Estimates, from a fitted model

# ML-estimated energy gap [eV]
RbAgZrSe3 is 1.16
Ge₃InNaSe₈ is 2.22
Ca₀.₅Ba₀.₅Cd₂P₂ is 1.40
Al₁₀B₁₂Se₄₁Sr₈ is 2.99
N₃ScZn₃ is 1.81
As₂BeGe is 1.44
Cs₂I₆S is 1.59
Co₃La₄O₁₂Sb₂ is 1.99
Hg3WO6 is 2.89
Ho₆MgSe₁₄Si₂ is 2.03
Bi₂Br₂O₁₁Se is 3.79
Ge₉Li₂Mn₆Mo₂O₃₁ is 2.87
HgIn₂Te₃.₆As₀.₄ is 0.77
Cs₁.₈Rb₀.₂CeCl₆ is 2.98
NaO₅RuTe is 1.15
NdSe₃Tm is 1.57
Cd0.98Ca0.02TeSb0.01 is 1.55
Na₃Bi₀.₁₅Sb₀.₈₅Se₃ is 1.90
BaNaAs is 1.11
Cd₃F₄O₂Zn is 4.33
CdP₀.₅As₁.₅ [No. 98] is 1.12
AlInS₄Zn [No. 82] is 3.47
Te₀.₀₇Ga₀.₉₃As is 1.27
KLaSe₄Si is 2.94